Formula & Space group & Functional & Δn(589 nm) \\
\hline
rhombohedral K$_{2}$Ta$_{4}$CdO$_{12}$ & R3 & ML-r2SCAN shifted to the HSE06 gap & 0.0235 \\
La3Ga5GeO14 & P321 & ML-r2SCAN shifted to the HSE06 gap & 0.0214 \\
tetragonal Ho$_{6}$Mg$_{2}$NiO$_{12}$ & I4/mmm & ML-r2SCAN shifted to the HSE06 gap & 0.049 \\
triclinic RaAg$_{8}$Br$_{4}$F$_{6}$ & P$\bar{1}$ & ML-r2SCAN shifted to the HSE06 gap & 0.111 \\
triclinic MgScInTe$_{3}$P$_{2}$S$_{5}$ & P$\bar{1}$ & ML-r2SCAN+rVV10 shifted to the HSE06 gap & 0.70 \\
triclinic Na$_{4}$ZnP$_{2}$S$_{8}$ & P$\bar{1}$ & ML-r2SCAN shifted to the HSE06 gap & 0.112 \\
Zn4Si2Sb2Se11 & C2/c & ML-r2SCAN+rVV10 shifted to the HSE06 gap & 0.27 \\
orthorhombic Na$_{4}$SrI$_{6}$ & Cmcm & ML-r2SCAN+rVV10 shifted to the HSE06 gap & 0.0130 \\
Sr2CoGa2O6 & C2/m & ML-r2SCAN+U shifted to the HSE06 gap & 0.045 \\
rhombohedral Na$_{2}$AgNpBr$_{6}$ & R3 & ML-r2SCAN+rVV10 shifted to the HSE06 gap & 0.0080 \\
monoclinic CaY$_{2}$BeO$_{5}$ & P2$_{1}$ & ML-r2SCAN shifted to the HSE06 gap & 0.0251 \\
monoclinic Ca$_{2}$MnHfO$_{6}$ & P2$_{1}$/c & ML-r2SCAN+U shifted to the HSE06 gap & 0.0139 \\
orthorhombic Au$_{4}$AtBr$_{3}$ & Cmm2 & ML-r2SCAN+rVV10 shifted to the HSE06 gap & 0.216 \\
trigonal BaZnBe$_{2}$(ScO$_{3}$)$_{2}$F$_{2}$ & P$\bar{3}$ & ML-r2SCAN shifted to the HSE06 gap & 0.037 \\
orthorhombic Bi$_{2}$NiO$_{5}$ & Pbca & ML-r2SCAN shifted to the HSE06 gap & 0.40 \\
rhombohedral Er$_{6}$Ti$_{3}$Mn$_{10}$Co$_{9}$O$_{50}$ & R3 & ML-r2SCAN+U shifted to the HSE06 gap & 0.072 \\